Formula	Functional	Remark	n-type Schottky barrier height [eV]
Ru(10-11) contact to ML antimonene	ML-r2SCAN+rVV10 with HSE06 band edges	this method failed a lab check	0.95
Al(110) contact to ML WSSe (Se side down)	ML-r2SCAN+rVV10 with HSE06 band edges	this method failed a lab check	0.69
monolayer α-In2Se3 (tetrahedral In down) on CoSi2(111)	ML-r2SCAN+rVV10 with HSE06 band edges	this method failed a lab check	0.77
Ga(010) contact to ML GeS	ML-r2SCAN+rVV10 with HSE06 band edges	this method failed a lab check	1.03